- cubic As6K3PaU2 [P2_13, cubic]: ML-hybrid DFT (HSE06) estimated band gap 1.43 eV
- triclinic LiMg4O16P4Sc [P-1, triclinic]: ML-hybrid DFT (HSE06) estimated band gap 6.77 eV
- orthorhombic LiNpRbS3 [Cmcm, orthorhombic]: ML-hybrid DFT (HSE06) estimated band gap 2.51 eV
- monoclinic Ag2Cl8N4W12 [C2/c, monoclinic]: ML-hybrid DFT (HSE06) estimated band gap 0.04 eV
- Na2In2P2Hg5As [Pm]: ML-hybrid DFT (HSE06) estimated band gap 0.00 eV
- monoclinic ordered ZnAl1.5Ga0.5S4 [C2, monoclinic]: ML-hybrid DFT (HSE06) estimated band gap 3.63 eV
- triclinic C2H4Cl2Pt [P1, triclinic]: ML-hybrid DFT (HSE06) estimated band gap 3.54 eV
- orthorhombic AlNi9Y2 [Cmmm, orthorhombic]: ML-hybrid DFT (HSE06) estimated band gap 0.00 eV
- orthorhombic Ga3GeP5Zn [C222_1, orthorhombic]: ML-HSE06+D3 estimated band gap 2.00 eV
- rhombohedral Ga2MgS2Te2 [R-3m, rhombohedral]: ML-hybrid DFT (HSE06) estimated band gap 2.30 eV
- Mn2Zn8Hg3Se4S9 [P21]: ML-hybrid DFT (HSE06) estimated band gap 2.04 eV
- Sr2(PO4)Cl [P21/c]: an ML model of an optimally tuned hybrid with spin-orbit coupling estimated band gap 8.56 eV